Surrogate-model predictions

[ML-predicted HSE06] β-Si3N4, substitutional Y on the Si sublattice beside Ga in place of one Si atom: fixed-charge binding energy (q = +1) = 0.5 eV
[surrogate HSE06] cubic BN, nearest-neighbor pair of a manganese interstitial and oxygen substituting for nitrogen: binding energy of the +1 complex = 0.77 eV
[estimated HSE06] diamond, vacant C site and one Cu atom in an interstitial position on neighbouring sites: binding energy (positive if they attract) (v_C(-1) + Cu_i(0) → v_C–Cu_i(-1)) = 6.83 eV
[estimated HSE06] rhombohedral LaAlO3, nearest-neighbor pair of Zn on the La site and N in place of one O atom: binding energy of the pair in charge state -1 = 0.43 eV
[ML-estimated HSE06] rutile SnO2, Mg at a site normally held by Sn in the first coordination shell of interstitial H (remark: shallow levels aren't counted): energy of the 0/-1 transition below the conduction band bottom = 1.98 eV
[ML-HSE06] silicon, nearest-neighbour configuration of the F-on-Si substitution and the Ge-on-Si substitution: binding energy (attraction positive) for F_Si(+2) + Ge_Si(0) → F_Si–Ge_Si(+2) = 0.36 eV
[surrogate r2SCAN] AlN (P63mc), migration of interstitial rhenium, wurtzite, charge +2: migration barrier = 1.89 eV
[ML-predicted HSE06] wurtzite gallium nitride (P63mc, hexagonal), rhenium-for-gallium substitution adjacent to a vanadium interstitial: binding energy (positive if they attract) (Re_Ga(+3) + vanadium_i(+3) → Re_Ga–vanadium_i(+6)) = -3 eV
[ML-predicted HSE06] wurtzite ZnO (P63mc), Sc-on-Zn substitution immediately neighbouring one Ge atom in place of a host Zn atom (remark: shallow levels aren't counted): energy of the +3/+2 transition below the conduction band bottom = 0.64 eV
[ML-estimated HSE06] monoclinic HfO2, C_O-Mn_Hf complex (remark: shallow levels aren't counted): charge transition level (+3/+2) below the conduction band minimum = 3.32 eV
[ML-estimated HSE06] α-quartz SiO2 (P3221), P occupying one O site directly beside the Fe-on-Si substitution: binding energy (attraction positive) for Fe_Si(-1) + P_O(+1) → Fe_Si–P_O(0) = 2.48 eV
[surrogate r2SCAN] GaP (F-43m), Be atom at an interstitial site with charge 0, zinc-blende: migration barrier = 0.83 eV
[ML-estimated HSE06] bulk 2H-WSe2, interstitial F atom [+1]: activation energy for migration = 1.63 eV
[ML-predicted HSE06] 3C-SiC, Cl on C's site next to interstitial Cr: binding energy (positive if they attract) (Cl_C(+3) + Cr_i(+1) → Cl_C–Cr_i(+4)) = -1.4 eV
[ML-estimated HSE06] tetragonal SrTiO3, Ti_i defect adjacent to the In-on-Sr substitution: binding energy of the neutral pair = 0.8 eV
[ML-r2SCAN] ZrO2, interstitial Cl atoms with charge +3, monoclinic: kinetic barrier to long-range diffusion = 2.16 eV
[ML-predicted r2SCAN] InGaAs2 (P-4m2), Pt_i, q = +2, ordered zinc-blende: diffusion barrier = 0.69 eV
[ML-HSE06] zinc-blende GaAs, nearest-neighbor pair of a Te atom occupying an As site and Nb replacing a Ga atom: pair binding energy for a Fermi level at the conduction band's bottom = 0.32 eV
[ML-predicted HSE06] α-Al2O3, Ti occupying one Al site in the first coordination shell of substitutional Nb on the Al site (remark: shallow levels aren't counted): transition level above valence band (0/-1) = 6.1 eV
[ML-HSE06] zinc-blende ZnS, Ga_S-Cu_i pair: binding energy, neutral complex from neutral partners = 2.48 eV
[ML-estimated HSE06] ZnSe, Se-site S with an adjacent Se vacancy carrying total charge -2, zinc-blende: kinetic barrier to long-range diffusion = 2.53 eV
[ML-HSE06] rutile (TiO2), Nb replacing a Ti atom beside a Cl_O substitution: binding energy with pair and constituents neutral = -0.07 eV
[estimated HSE06] GeO2 (P42/mnm), S migration by the vacancy mechanism, rutile, on O's site, paired with a vacancy of O, charge +2: activation energy for migration = 2.56 eV
[surrogate r2SCAN] YF3 (Pnma), mobile interstitial Cr carrying total charge +2, orthorhombic: migration barrier = 1.43 eV